These calculated values have been blurred a little, so none is exact

approximate HSE06 gives the 0 state of Zn interstitial in WS2 (space group P63/mmc) (bulk 2H) a migration enthalpy (within the (0 0 1) plane) of 1.21 eV. approximate r2SCAN predicts that diffusing B interstitials in bcc Mo has a long-range migration barrier (in all three dimensions) of 1.35 eV. approximate HSE06 predicts that Si interstitial [0] in GaP (space group F-43m) (zinc-blende) has a kinetic barrier to long-range diffusion (in all three dimensions) of 0.99 eV. approximate HSE06 predicts that Be-site Ga with an adjacent Be vacancy [-1] in BeO (space group P63mc) (wurtzite) has a hopping barrier for long-range diffusion (within the (0 0 1) plane) of 1.93 eV. approximate HSE06 gives migration of interstitial P in GeO2 (space group P3121) (α-quartz, charge -1) (remark: In r2SCAN a form with the displaced host atom further from the guest, or the host further rearranged, lies up to 0.3 eV below the lowest compact form) a diffusion barrier (in all three dimensions) of 2.16 eV. approximate HSE06 predicts that interstitial Zr diffusion in Y2O3 (space group Ia-3) (bixbyite, charge +2) (remark: If the spin changes on the way, to 2 unpaired electrons, the barrier in r2SCAN could be as low as 2.01 eV; If the spin changes on the way, to 2 unpaired electrons, the barrier in HSE06 could be as low as 1.94 eV) has an energy barrier for diffusion (excluding formation) (in all three dimensions) of 2.28 eV. approximate r2SCAN gives S_O–V_O pair with charge +2 in garnet Y3Al5O12 a migration barrier (in all three dimensions) of 2.65 eV. approximate r2SCAN gives P interstitial in the +5 charge state in La2O3 (space group P-3m1) (hexagonal) (remark: The lowest form's or the saddle's largest moves, in the smaller cell and then in HSE06, add up to over 0.8 Å, so HSE06's value is less sure) an energy barrier for diffusion (excluding formation) (within the (0 0 1) plane) of 2.35 eV.